Surrogate-model predictions

Sc3InN(100) [Pm-3m] with a TiSi2(010) [Cmcm] overlayer was studied in ML-estimated r²SCAN+rVV10, where its work of separation (WoS) equals 2.76 J m-2.

Ag2BaGeS4(001) [I-42m] with a NaMgAs(001) [P4/nmm] overlayer was studied in ML-estimated r²SCAN+rVV10, where its work of separation (WoS) equals 0.46 J m-2.

Within ML-estimated r²SCAN+rVV10, Pm-3n Mo3Ga(110) on P4132 Mo3Al2C(110) is found to have a work of separation (WoS) of 5.09 J m-2.

CaWO4(001) [I4_1/a] with an Y2C(10-14) [R-3m] overlayer was studied in ML-estimated r²SCAN+rVV10 (remark: this method failed a lab check: work of separation), where its work of separation (WoS) equals 2.22 J m-2.